Surrogate-model predictions

formula & space group & case & theory & remark & result \\
\hline
c-Si & - & Siᵢ-Siᵢ associate & ML-estimated DFT-HSE06 & - & binding energy (positive if they attract) (Si_i(0) + Si_i(+1) → Si_i–Si_i(+1)) 3.39 eV \\
ZrSiO₄ & I4₁/amd, tetragonal & Nb_Si-V_Si associate & ML-DFT-HSE06 & shallow levels aren't counted & transition level above valence band (0/-3) 2.7 eV \\
baddeleyite-type HfO₂ & - & Na_Hf-Se_O associate & ML-predicted DFT-HSE06 & shallow levels aren't counted & transition level above valence band (-1/-3) 2.84 eV \\
monoclinic Ga₂O₃ & - & C_O-Fe_Ga associate & ML-estimated DFT-HSE06 & - & binding energy (positive if they attract) (C_O(-1) + Fe_Ga(-1) → C_O–Fe_Ga(-2)) -0.25 eV \\
Si2N2O & Cmc21 & F on O's site next to Ta on Si's site & ML-predicted DFT-HSE06 & shallow levels aren't counted & transition level above valence band (+2/0) 2.58 eV \\
rutile TiO₂ & - & Nb_Ti-P_Ti associate & ML-predicted DFT-HSE06 & - & binding energy (positive if they attract) (Nb_Ti(0) + P_Ti(-1) → Nb_Ti–P_Ti(-1)) 0.08 eV \\
bcc Nb & Im-3m, cubic & interstitial N diffusion & ML-predicted DFT-r2SCAN & - & migration barrier 1.29 eV \\
4H-SiC & P6₃mc, hexagonal & Al_C-Sc_Si associate & estimated DFT-HSE06 & shallow levels aren't counted & transition level below conduction band (+4/+3) 3.07 eV \\
wurtzite GaN & - & Y_Ga-Fᵢ associate & ML-DFT-HSE06 & - & binding energy (positive if they attract) (between neutral defects) 0.71 eV \\
wurtzite AlN & P6₃mc, hexagonal & interstitial Cr diffusion, q=+2 & ML-DFT-r2SCAN & - & migration barrier 2.4 eV \\
zinc-blende GaP & - & Nb_Ga-Sb_Ga associate & ML-estimated DFT-HSE06 & - & binding energy (positive if they attract) (Nb_Ga(-1) + Sb_Ga(0) → Nb_Ga–Sb_Ga(-1)) 0.32 eV \\
rutile SnO2 & P42/mnm & Ga on Sn's site next to interstitial C & ML-predicted DFT-HSE06 & - & binding energy (positive if they attract) (between neutral defects) 3.34 eV \\
magnesium oxide (MgO) & Fm-3m, cubic & Al_Mg-Mn_Mg associate & ML-estimated DFT-HSE06 & - & binding energy (positive if they attract) (Al_Mg(+1) + Mn_Mg(-1) → Al_Mg–Mn_Mg(0)) 0.62 eV \\
zinc-blende ZnS & F-43m, cubic & interstitial W diffusion, q=+1 & ML-DFT-r2SCAN & - & migration barrier 0.99 eV \\
CdTe & F-43m & Ta migration by the interstitial mechanism, zinc-blende, charge +3 & ML-predicted DFT-HSE06 & - & migration barrier 1.27 eV \\
α-quartz SiO₂ & P3₂21, trigonal & Mg_Si-Oᵢ associate & ML-predicted DFT-HSE06 & - & binding energy (positive if they attract) (Mg_Si(+1) + O_i(0) → Mg_Si–O_i(+1)) 2.7 eV \\
zinc-blende Si₀.₅Ge₀.₅ & - & Ga_Si-Cᵢ associate, alloy in an ordered configuration & ML-estimated DFT-HSE06 & - & binding energy (positive if they attract) (Ga_Si(-1) + C_i(+1) → Ga_Si–C_i(0)) 0.63 eV \\
TiN & Fm-3m & Au migration by the vacancy mechanism, rock-salt, on N's site, paired with a vacancy of N & ML-estimated DFT-r2SCAN & - & migration barrier 3.42 eV \\
Al2O3 & R-3c & S migration by the vacancy mechanism, corundum, on O's site, paired with a vacancy of O, charge -2 & estimated DFT-r2SCAN & - & migration barrier 5.34 eV \\
ordered Hf₀.₅Zr₀.₅O₂ & Pc, monoclinic & Y_Hf-Beᵢ associate, alloy in an ordered configuration & ML-predicted DFT-HSE06 & shallow levels aren't counted & transition level below conduction band (+2/+1) 5.22 eV \\
ZB GaAs & - & Cᵢ-Fᵢ associate & ML-DFT-HSE06 & - & binding energy (positive if they attract) (between neutral defects) 1.23 eV \\
monoclinic ZrO₂ & P2₁/c, monoclinic & N_O-Liᵢ associate & ML-predicted DFT-HSE06 & - & binding energy (positive if they attract) (N_O(+5) + Li_i(+1) → N_O–Li_i(+6)) -0.24 eV \\
hexagonal GeO₂ & - & F_O-Clᵢ associate & estimated DFT-HSE06 & shallow levels aren't counted & transition level above valence band (0/-2) 5.39 eV \\
bixbyite In₂O₃ & - & Crᵢ-Liᵢ associate & estimated DFT-HSE06 & shallow levels aren't counted & transition level above valence band (+3/+2) 1.82 eV \\